Estimates, from a fitted model

Columns: ML-estimated E_g [eV]; ML-estimated compression modulus [GPa]; ML-estimated enthalpy of formation ΔH_f [eV/atom]; ML-estimated melting point T_m [kelvins]; ML-estimated atomic volume [Å^3]
NaBr0.6Cl0.4: 7.18, 23, -1.97, 981, 25
ZrS1.8O0.2: 1.90, 46, -1.93, 1604, 21
Ti0.99V0.01O2: 3.18, 210, -3.26, 2092, 10.7
CoCu1.25Cd0.75B2O6: 2.51, 120, -1.83, 1341, 10.3
Sb0.8Mn0.2OI: 2.19, 24, -1.03, 781, 26
Sr4TaRhO8 (Cmmm): 2.39, 130, -2.89, 2063, 14.0
NaGaCuF6: 4.31, 56, -2.62, 1057, 12.1
RbCe2CuS4 (Cmcm): 1.79, 46, -1.92, 1605, 26
Ru0.86Mn0.14O2 (P4_2/mnm): 0.52, 250, -1.21, 1599, 10.4
Ta0.4Hf0.5N0.5O1.6: 2.50, 200, -2.88, 2143, 11.6
BaLi2GeTe4: 1.20, 26, -0.99, 1092, 31
K2CoCu3Se4 (I4/mmm): 1.17, 36, -0.63, 1065, 22
Cs3Bi0.5Sb1.5Br9: 2.42, 13, -1.31, 942, 38
Ag2HgGeSe4: 0.95, 47, -0.23, 986, 26
Na2ZnNiO4: 1.50, 110, -1.52, 1284, 10.4
As0.1Ga0.05In0.95P0.9: 1.30, 67, -0.35, 1233, 25
BaHf0.8Zr0.2N2: 2.04, 110, -1.54, 2065, 17.6
Zn2YInS5: 2.80, 62, -1.29, 1436, 22
Y2Zr2O5Se2: 2.46, 120, -3.34, 2205, 16.6
Ca1.4Ba0.6YNbO6: 3.92, 140, -3.43, 2456, 13.7
Cd2In2GeSe5S2: 2.22, 35, -0.63, 1131, 27
Cu4N8O15: 2.70, 19, -0.28, 493, 12.5
Ir4S3H6: 2.11, 90, -0.19, 885, 11.6
LaTlZnTe3: 1.38, 25, -0.97, 1179, 33
magnesium indium telluride (MgIn2Te4): 1.56, 26, -0.59, 1057, 34
Y3Mg7Zn3Fe3Se19: 1.34, 55, -1.24, 1308, 23
NaPrI2O6: 3.71, 51, -1.62, 1087, 16.1
YLuAs2O8: 5.65, 140, -2.69, 1911, 12.9
Sr2SiSe2S2: 3.23, 39, -1.74, 1424, 26
Ba2MgO3: 4.97, 80, -2.95, 1796, 17.7
Ba3Zr2TeO9: 3.66, 130, -3.10, 2178, 15.3
Cs2SnBr4.82Cl1.18: 3.29, 10, -1.56, 801, 35